Surrogate-model predictions

With estimated HSE06, we obtain for the Ti_Hf substitutional defect paired with Mo occupying one Hf site at nearest-neighbour distance in ferroelectric orthorhombic HfO2 (remark: shallow levels aren't counted) a (-3/-4) level measured from the valence band maximum of 5.42 eV.
With ML-HSE06, we obtain for a nearest-neighbor pair of yttrium replacing a silicon atom and an Al_Si substitution in alpha-quartz SiO2 (remark: shallow levels aren't counted) a ε(+1/0) above the valence band maximum of 1.07 eV.
With ML-predicted HSE06, we obtain for Hf on Zr's site next to interstitial Fe in monoclinic ZrO2 (remark: shallow levels aren't counted) a transition level for +3/+2 relative to the VBM of 1.66 eV.
With ML-estimated HSE06, we obtain for beryllium at an aluminum site next to strontium on the aluminum site in wurtzite AlN (remark: shallow levels aren't counted) a -1/-2 charge-state transition energy above the VBM of 2.25 eV.
With ML-predicted HSE06, we obtain for a nearest-neighbor pair of an extra, interstitial Cu atom and a Cr interstitial in diamond (remark: shallow levels aren't counted) a (0/-1) level measured from the valence band maximum of 4.83 eV.
Calculations on a nearest-neighbor pair of a chlorine atom at an interstitial site and niobium on the aluminum site in θ-Al2O3 in C2/m with estimated HSE06 (remark: shallow levels aren't counted) yield a transition level above valence band (+1/0) of 3.86 eV.
Calculations on a complex of an extra Li atom between lattice sites and Zr substituting for Si at nearest-neighbour separation in 4H-SiC in P63mc with ML-estimated HSE06 (remark: shallow levels aren't counted) yield a transition level above valence band (+1/0) of 2.39 eV.
With ML-estimated HSE06, we obtain for one B atom in an interstitial position in the first coordination shell of one Ge atom in place of a host B atom in h-BN in P63/mmc (remark: shallow levels aren't counted) a thermodynamic charge transition level (0/-1) from the valence band of 4.77 eV.
With ML-estimated HSE06, we obtain for C on N's site next to Ga on Si's site in β-Si3N4 in P63/m (remark: shallow levels aren't counted) a +1/0 thermodynamic level (from VBM) of 0.32 eV.
With surrogate HSE06, we obtain for Li on Sn's site next to interstitial N in cassiterite (SnO2) (remark: shallow levels aren't counted) a transition level above valence band (+1/0) of 1.31 eV.
Calculations on O on the Ga sublattice paired with an extra F atom between lattice sites at nearest-neighbour distance in β-Ga2O3 with ML-estimated HSE06 (remark: shallow levels aren't counted) yield a E(0/-1) − E_VBM of 3.2 eV.
With ML-estimated HSE06, we obtain for As substituting for Ga and Mn substituting for Ga side by side in wurtzite GaN (remark: shallow levels aren't counted) a 0/-1 level, VBM-referenced of 2.95 eV.